ordered In$_{0.5}$Al$_{0.5}$N in Pmc2$_{1}$, In monovacancy by ML-r2SCAN with HSE06 band edges (remark: further charges may be stable) => acceptor ionization energy (0/-1) 1.5 eV
YBa$_{2}$SbO$_{6}$ in Fm$\bar{3}$m, K incorporated on the Ba sublattice by ML-r2SCAN with HSE06 band edges (remark: further charges may be stable) => acceptor ionization energy (0/-1) 0.7 eV
InBiBa$_{2}$S$_{5}$ in Cmc2$_{1}$, F incorporated on the S sublattice by ML-DD-RSH-CAM (remark: further charges may be stable) => acceptor ionization energy (0/-1) 2.3 eV
Y2Be2SiO7 in P-421m, O vacancy by ML-DD-RSH-CAM (remark: further charges may be stable) => acceptor ionization energy (0/-1) 7.8 eV
Hf$_{2}$Ge$_{3}$PtS$_{9}$ in P$\bar{1}$, Ge monovacancy by ML-DD-RSH-CAM (remark: further charges may be stable) => acceptor ionization energy (0/-1) 0.8 eV
Be$_{3}$Ti$_{2}$Cs$_{4}$B$_{4}$S$_{15}$ in P$\bar{1}$, N incorporated on the S sublattice by ML-r2SCAN+rVV10 with HSE06 band edges (remark: further charges may be stable) => acceptor ionization energy (0/-1) 0.8 eV
ordered K$_{0.5}$Na$_{1.5}$AgAs in Pm, As antisite on the Ag site by ML-r2SCAN+rVV10 with HSE06 band edges (remark: further charges may be stable) => acceptor ionization energy (0/-1) 1.2 eV
RhCuCsF$_{6}$ in Imma, F monovacancy by ML-HSE06 (remark: further charges may be stable) => acceptor ionization energy (0/-1) 2.7 eV
MgSe in P6$_{3}$mc, Se antisite on the Mg site by ML-DD-RSH-CAM (remark: further charges may be stable) => acceptor ionization energy (0/-1) 2.9 eV
Mo$_{5}$WY$_{36}$O$_{72}$ in P$\bar{1}$, Mo antisite on the W site by ML-r2SCAN with HSE06 band edges (remark: further charges may be stable) => acceptor ionization energy (0/-1) 2.9 eV
ordered NaInSe$_{0.5}$S$_{1.5}$ in C2, Na monovacancy by ML-HSE06 (remark: further charges may be stable) => acceptor ionization energy (0/-1) 0.6 eV
Zn4V2O9 in P21, Li on Zn's site by ML-r2SCAN with HSE06 band edges (remark: further charges may be stable) => acceptor ionization energy (0/-1) 0.8 eV
InSiTe in R$\bar{3}$m, N incorporated on the Te sublattice by ML-HSE06 (remark: further charges may be stable) => acceptor ionization energy (0/-1) 0.0 eV
C$_{18}$H$_{6}$F$_{6}$N$_{2}$O$_{4}$ in P2$_{1}$/c, O monovacancy by ML-DD-RSH-CAM (remark: further charges may be stable) => acceptor ionization energy (0/-1) 3.7 eV
Mg2Ge3O8 in C2/m, Au on Mg's site by ML-r2SCAN with HSE06 band edges (remark: further charges may be stable) => acceptor ionization energy (0/-1) 3.9 eV
Nb$_{2}$ZrZnO$_{8}$ in P2, Li incorporated on the Zn sublattice by ML-HSE06 (remark: further charges may be stable) => acceptor ionization energy (0/-1) 0.7 eV
ordered CuGa$_{0.5}$Al$_{0.5}$Te$_{2}$ in I$\bar{4}$, N incorporated on the Te sublattice by ML-r2SCAN+rVV10 with HSE06 band edges (remark: further charges may be stable) => acceptor ionization energy (0/-1) 0.0 eV
FePS in P2$_{1}$/c, N incorporated on the S sublattice by ML-r2SCAN with HSE06 band edges (remark: further charges may be stable) => acceptor ionization energy (0/-1) 0.8 eV
SnSe in Pnma, Zn incorporated on the Sn sublattice by ML-DD-RSH-CAM (remark: further charges may be stable) => acceptor ionization energy (0/-1) 1.0 eV
GaNbO4 in C2/m, V on Nb's site by ML-r2SCAN with HSE06 band edges (remark: further charges may be stable) => acceptor ionization energy (0/-1) 3.4 eV
AuPS4 in P-1, N on S's site by ML-HSE06 (remark: further charges may be stable) => acceptor ionization energy (0/-1) 1.0 eV
Hf7OsO16 in P1, N on O's site by ML-HSE06 (remark: further charges may be stable) => acceptor ionization energy (0/-1) 1.0 eV
ZnP$_{2}$ in Pna2$_{1}$, Zn monovacancy by ML-r2SCAN with HSE06 band edges (remark: further charges may be stable) => acceptor ionization energy (0/-1) 0.5 eV
CaSbO$_{2}$Cl in Cmcm, O monovacancy by ML-HSE06 (remark: further charges may be stable) => acceptor ionization energy (0/-1) 3.6 eV
UK$_{2}$O$_{4}$ in I4/mmm, Ta incorporated on the U sublattice by ML-r2SCAN with HSE06 band edges (remark: further charges may be stable) => acceptor ionization energy (0/-1) 1.6 eV
PdLi$_{2}$NaN$_{2}$O$_{4}$ in P1, Pd self-interstitial by ML-r2SCAN with HSE06 band edges (remark: further charges may be stable) => acceptor ionization energy (0/-1) 2.0 eV
MoBiO$_{4}$Br in C2/m, O antisite on the Br site by ML-HSE06 (remark: further charges may be stable) => acceptor ionization energy (0/-1) 1.3 eV
ordered MgW$_{0.5}$Mo$_{0.5}$N$_{2}$ in R3, Sb incorporated on the Mo sublattice by ML-r2SCAN with HSE06 band edges (remark: further charges may be stable) => acceptor ionization energy (0/-1) 0.4 eV
ordered Ga$_{0.875}$Al$_{0.125}$P in F$\bar{4}$3m, Ni incorporated on the Ga sublattice by ML-r2SCAN with HSE06 band edges (remark: further charges may be stable) => acceptor ionization energy (0/-1) 0.7 eV
Mg$_{2}$BO$_{3}$F in Pnma, Ni incorporated on the B sublattice by ML-HSE06 (remark: further charges may be stable) => acceptor ionization energy (0/-1) 2.1 eV
Ge$_{3}$TeS$_{2}$ in P3m1, As incorporated on the Ge sublattice by ML-HSE06 (remark: further charges may be stable) => acceptor ionization energy (0/-1) 0.5 eV
SiSe$_{2}$ in Ibam, B incorporated on the Si sublattice by ML-DD-RSH-CAM (remark: further charges may be stable) => acceptor ionization energy (0/-1) 1.1 eV